Values estimated by a neural network for materials that may not exist.

With ML-r²SCAN, we obtain for CrTl2GeS4 (space group Pmn21) (T = 300 K) a frequency at which the normalised accumulated lattice thermal conductivity reaches 90% of 143 1/cm.
With ML-r²SCAN, we obtain for MnCe2Se4 (space group C2/m) a θ_Debye of 235 K.
Calculations on C13H12LaBr3N2 (space group P-1) with ML-r2SCAN+SOC yield a SOC-corrected r2SCAN band gap of 2.9 eV.
With ML-r2SCAN+U, we obtain for cesium manganese palladium fluoride (Cs4Mn2PdF12) (space group I41/amd) a J_s of 0.01 T.
With ML-r²SCAN, we obtain for Bi2YO4Cl (space group P4/mmm) (T = 300 K) a frequency at which the normalised accumulated lattice thermal conductivity reaches 90% of 308 1/cm.
With ML-r²SCAN, we obtain for Ca5Sn2H2Ir3Pb2 (space group P6mm) a mean imaginary dielectric constant ε₂ due to interband transitions at wavelengths of 800 to 2500 nm of 23.
Calculations on ScSiIrO6 (space group P42nm) with ML-PBEsol+U yield a (k_t²)_max of 0.8 %.
Calculations on strontium zinc gold germanide (SrZn2AuGe) (space group P4/nmm) with ML-r²SCAN yield a bulk modulus of 72 GPa.
With ML-r²SCAN, we obtain for CsLuSe2O8 (space group R-3) an energy offset between the first and second valence bands of 0.00 eV.
Calculations on lead manganese chloride (PbMnCl4) (space group R-3m) with ML-r2SCAN+U+rVV10 yield an E(VB) − E(VB−1) in the spin channel of the valence-band maximum of 0.06 eV.
With ML-r²SCAN, we obtain for Mg4V2O9 (space group P21) a pressure coefficient of the band gap dE_g/dP of 1 meV/GPa.
With ML-r²SCAN, we obtain for zirconium gallium boride (Zr2GaB) (space group P63/mmc) a mean imaginary dielectric constant ε₂ due to interband transitions at wavelengths of 800 to 2500 nm of 20.
With ML-r²SCAN, we obtain for WIr3Ga2 (space group P4/mmm) an ε_2 at 3 eV excluding the intraband (Drude) term of 17.
With ML-r2SCAN+rVV10 with HSE06 band edges, we obtain for tetragonal WSi2(001) on top of cubic NaBr(100) (remark: this method failed a lab check) a φ_Bp of 2.9 eV.
Calculations on yttrium aluminum nitride (YAlN2) (space group Pna21) with ML-r²SCAN yield a sub-bandgap reflectance of 0.16.
With ML-r²SCAN, we obtain for intermetallic Cu17Fe12 (space group I-43m) an abs(P(E_F)) of 43 %.
Calculations on lithium yttrium oxide (LiYO2) (space group I41/amd) (T = 300 K) with ML-r²SCAN yield a Wigner coherence term as a percentage of total κ_L of 16.
With ML-r2SCAN+rVV10, we obtain for tetragonal BaO2(001) on top of orthorhombic MoO3(100) an interfacial dipole of -2.1 eV.
Calculations on La12Re5C15 (space group P-62m) with ML-r²SCAN yield a solar absorptance α_s (opaque) of 58 %.
Calculations on intermetallic LaMgPd2 (space group R-3m) with ML-r²SCAN yield a luminous transmittance of a 10 nm thick film of 38 %.
With ML-r²SCAN, we obtain for lanthanum niobium nickel germanide (LaNbNiGe2) (space group I-4m2) a spectral reflectance R(λ) at 633 nm of 50 %.
Calculations on strontium manganese iridium oxide (Sr3Mn2IrO9) (space group P-3m1) with ML-r2SCAN+U yield a J_s of 0.35 T.
With ML-HSE, we obtain for ZnLi2SiTe3S (space group P1) a predicted minimum direct band gap of 2.7 eV.
Calculations on intermetallic CaTiAl2 (space group Cmcm) with ML-r²SCAN yield an ε_2 at 1.25 eV excluding the intraband (Drude) term of 27.